A fitted model's guesses for real and hypothetical materials.

With ML-r2SCAN meta-GGA, we obtain for Cs4GaAgBi4 (Pnma) an electronic contribution to the dielectric constant from r2SCAN of 8.4.